Output of a DFT surrogate for known or invented materials (not first-principles results).

## amorphous SiO2/HfO2 stack with an oxide layer whose cations are 50% indium and 50% tin
ML-r2SCAN meta-GGA results
remark: a learned potential made the glass; this method failed a lab check; the HfO2 is largely crystalline
threshold voltage shift: -0.083 V

## amorphous SiO2/HfO2 stack with an oxide layer whose cations are 75% europium and 25% germanium
ML-r2SCAN meta-GGA results
remark: a learned potential made the glass; this method failed a lab check; the HfO2 is largely crystalline
threshold voltage shift: -0.363 V

## amorphous SiO2/HfO2 stack with an oxide layer whose cations are 75% beryllium and 25% boron
ML-r2SCAN meta-GGA results
remark: a learned potential made the glass; this method failed a lab check; the HfO2 is largely crystalline
threshold voltage shift: 0.077 V

## amorphous SiO2/HfO2 stack with an oxide layer whose cations are 50% europium and 50% scandium
ML-r2SCAN meta-GGA results
remark: a learned potential made the glass; this method failed a lab check; the HfO2 is largely crystalline
threshold voltage shift: -0.275 V